Rough figures, taken from calculations and perturbed at random

Formula  Case  Method  Transition level above valence band (+2/+1) [eV]
monoclinic HfO2  1NN complex of one Sc atom in place of a host Hf atom with W occupying one Hf site  approximate HSE06  -0.09